Calculated results with some random noise added

AlAs [F-43m], interstitial In diffusion, zinc-blende, charge +3 by approximate r2SCAN → diffusion barrier (in all three dimensions) 1.29 eV